Surrogate-model predictions

## C (space group Fd-3m), tungsten diffusing interstitially, diamond-cubic, 2+ charge state
ML-estimated HSE06 results
migration barrier: 3.55 eV

## SiC (space group P63mc), Sn migration by the vacancy mechanism, 4H, on C's site, paired with a vacancy of C, charge -2
ML-predicted r2SCAN results
migration barrier: 4.54 eV